Machine-learning estimates for known or invented materials (not calculations)

ML-r2SCAN+rVV10 run on amorphous Al–Y–O (28 at.% Al, 12 at.% Y and 60 at.% O) (remark: a learned potential made the glass) finished: formation energy = -3.43 eV atom⁻¹
ML-r²SCAN run on largely disordered NbIr/a-HfO2, interfacial oxygen 2 nm⁻² (remark: a learned potential made the glass) finished: unrelaxed Wad = 3.95 J m⁻²
ML-PBEsol run on NbCo2O3 in P4/mmm finished: bulk modulus B0 = 227 GPa
ML-r2SCAN+rVV10 run on amorphous Si–Lu–O (25.8 at.% Si, 9.1 at.% Lu and 65.2 at.% O) (remark: a learned potential made the glass) finished: formation energy = -3.15 eV atom⁻¹